Estimated by a model fitted to DFT

tetragonal CuAu (101)/hexagonal CdSe (0001)A interface by surrogate r2SCAN+rVV10 (remark: this method failed a lab check: work of separation) → interface separation energy 0.91 J/m^2
cubic Mo₃Si (110)/hexagonal C (0001) interface by surrogate r2SCAN+rVV10 → interface separation energy 1.02 J/m^2
cubic Rh₂P (110)/monoclinic MoO₂ (100) interface by surrogate r2SCAN+rVV10 → interface separation energy 1.5 J/m^2
P-3m1 HfTe2(0001) on Fm-3m ScS(100) by surrogate r2SCAN+rVV10 → interface separation energy 0.58 J/m^2